Output of a DFT surrogate for real and hypothetical materials (not simulated directly)

compound	symmetry	theory	result
monoclinic KCr2AuO8	C2/m	ML-DFT-r2SCAN	average electron effective mass 2.76 m0
monolayer InSe/Ti3C2Cl2	-	ML-r2SCAN+rVV10	unrelaxed work of separation W_sep 0.22 J/m^2